6H-SiC(000-1)/PdBi2 interface; ML-DFT (r2SCAN); interfacial energy γ: 1.37 J/m2
Fm-3m PbSe(111)/I-42m Zr3GeO8(101), coincidence cell 2; ML-r²SCAN+rVV10 (remark: this method failed a lab check); W_sep: 0.92 J/m2
Li2SiWO6 (P321), neutral oxygen-site vacancy, O-rich conditions; ML-DFT (r2SCAN); formation enthalpy: 5.40 eV
CsRbAg2Te2 (P21); ML-DFT (r2SCAN); modulus of elasticity in shear: 8.8 GPa
Cr2CoIr9(110) slab (P4/mmm); an ML model of the study of adsorption in HSE06+D4 (starting from r²SCAN's structures); HSE06+D4 adsorption energy of nitrogen: -1.17 eV
Ba2Pd4InAs3 (P-4m2); ML-DFT (r2SCAN); plasma energy ħω_p: 3.87 eV
GaAs(001)/TiIr interface; ML-r²SCAN with HSE06 band edges (remark: this method failed a lab check); Φ_Bn: 0.48 eV
PtSnTe (Pca21), tin-site vacancy, in the growth regime where the defect forms most readily; ML-r²SCAN with HSE06 band edges (remark: further charges may be stable); defect formation enthalpy with the Fermi energy at midgap: 1.77 eV
melt-quenched amorphous Si25.3Al11.3Y2.3O40.9N20.1; ML-DFT (r2SCAN) (remark: a learned potential made the glass); energy of formation: -2.33 eV atom⁻¹
Pt (Fm-3m), Ge at infinite dilution; ML-DFT (r2SCAN); solution energy relative to the elemental solute: -0.72 eV
Hf3Cu2Mn3 (P-62m); ML-DFT (r2SCAN); plasma energy ħω_p: 2.74 eV
BaCr2Ta2O11 (C2); ML-r²SCAN+U; average electron effective mass: 7.9 m_e
Ru5ZnSi4 (P4/mmm); ML-DFT (r2SCAN); modulus of elasticity in shear: 109 GPa
Ca2NbVO6(102) slab (P21/c); ML-r²SCAN+U; surface formation energy: 1.37 J/m2
a-Y0.6Ti0.4O1.7 on a GaN substrate; ML-r²SCAN with hybrid band edges (remark: a learned potential made the glass; this method failed a lab check); conduction-band edge of the insulator above that of the semiconductor: 1.19 eV
RhBi2 on AlGaSb2(110); ML-r²SCAN with HSE06 band edges (remark: this method failed a lab check); Φ_Bn: 0.53 eV
monolayer α-In2Se3 (octahedral In down) on Sn(100); ML-r²SCAN+rVV10; work of adhesion W_adh for rigid separation: 0.46 J/m2
Fe(110) on a layered boron nitride-structured BN(0001) substrate; ML-r²SCAN+rVV10 (remark: this method failed a lab check); W_sep: 0.57 J/m2
BaHf0.75Ti0.25O3/YLuO3 on PrScO3(001); an ML model of a dielectric-dependent hybrid with spin–orbit coupling (remark: this method failed a lab check); conduction-band edge of the second layer above that of the first layer: 2.50 eV
Mg2VO4(110) slab (I41/amd), from the bulk band edges; ML-r²SCAN+U; ionization potential (IP): 4.70 eV
Na2CePuS4 (P2/m); ML-HSEsol (remark: without LO-TO splitting); ω_max(Γ): 280 cm⁻¹
amorphous As17Sb13Si10Te60; ML-r²SCAN+D3 (remark: a learned potential made the glass); energy of formation: 0.05 eV atom⁻¹
amorphous Al66Ti29Bi5 oxide; ML-r²SCAN+rVV10 (remark: a learned potential made the glass); elastic modulus (E): 142 GPa
melt-quenched amorphous Zr17.4Te8.4Nb6.5O67.7; ML-r²SCAN+rVV10 (remark: a learned potential made the glass); gravimetric density: 5.22 g/cc